Rough figures, taken from calculations and perturbed at random.

For the valence band offset ΔEv (positive if lower in the top layer) for In2Se3-oct on phosphorene (remark: unreliable, as it has next to no gap; this method failed a lab check: barrier for holes), the approximate r2SCAN+rVV10 with HSE06 band edges value is 1.54 eV.
The approximate r²SCAN number for the migration barrier for 3D diffusion of the oxygen–vacancy pair moving on the nitrogen sublattice in boron nitride (F-43m, #216, zinc-blende, doubly positive) (remark: The guest and the vacancy have formal charges of one sign, so they may repel, and be kept together only by the definition) is about 7.0 eV.
Based on approximate HSE, the energy to transfer the dopant from the Al0.25Ga0.75N interior to the interface for interfacial N-site Sb in the Al0.25Ga0.75N/GaN(0001) heterostructure (2.85×10¹⁴ cm⁻²) is estimated at about -0.4 eV.
This section concerns monolayer MoTe2 contacted by Au (100), whose work of separation without relaxation in approximate r2SCAN+rVV10 is about 1.17 J/m2.
Applied to the PtS2 (0001)/SnS (100) interface, approximate r2SCAN+rVV10 gives the work of separation as 1.3 J/m2.
Using approximate r2SCAN+rVV10 with HSE06 band edges, we find that the valence band offset ΔEv (positive if lower in the substrate) for Pbcn BiVO4(010) on P21/c La2SiO5(100) is -0.1 eV.
Within approximate HSE06 + SOC, the change in electron Schottky barrier height for the Ge/amorphous Ti0.50Ge0.50 interface (sample 1) with Ga in place of Ge at site 1 of layer 1 (neighboring atoms: 1 Ti and 4 Ge) comes to 0.06 eV.
Using approximate HSE, we find that the Eb (neutral pair from neutral constituents, energy released on pairing) for the arsenic–boron complex (As_{Si}–B_{Si}) in zincblende Si0.5Ge0.5 (F-43m, #216, ordered alloy phase) (remark: As_Si–B_Si(0) can rearrange into a lower defect; B_Si(-1) can rearrange into a lower defect) is 1.9 eV.
Modelling the chlorine–vacancy pair moving on the sulfur sublattice in moly disulfide (P63/mmc, #194, bulk 2H, singly positive) (remark: In r2SCAN, at the highest saddle, a mostly empty level lies below the host's valence edge, so the defect may not quite hold this charge there) with approximate r²SCAN, one finds that the max. ETS over solute jumps is 3.20 eV.
Going by approximate r²SCAN, the energy to transfer the dopant from the In0.5Al0.5P interior to the interface for interfacial P-site As in the In0.5Al0.5P/In0.5Ga0.5P(001) heterostructure (0.78×10¹⁴ cm⁻²) should be -0.07 eV.
In the approximate r2SCAN+rVV10 with HSE06 band edges description of 1L-CaI2/1L-MoS2, the conduction band offset ΔEc (positive if lower in the bottom layer) is 1.9 eV.
The approximate HSE functional places the Eb ((N_{B}-V_{B})⁰ from N_{B}⁺ + V_{B}⁻, energy released on pairing) for the nitrogen–vacancy complex (N_{B}–V_{B}) in hexagonal boron nitride (remark: v_B can rearrange into a lower defect) at about 2.85 eV.
With approximate HSE, the metastable triple acceptor level (2−/3−) above Ev for the vacancy–hydrogen complex (V_{O}–H_{i}) in α-beryllium monoxide is about 8.14 eV.
For substitutional C on Si site 1 (1 Ti and 4 Si neighbours) in plane 1 of the a-Ti0.50Si0.50/Si contact (wide sample 10), we find the approximate r2SCAN (VASP, relaxed) change in electron Schottky barrier height to be about 0.1 eV.
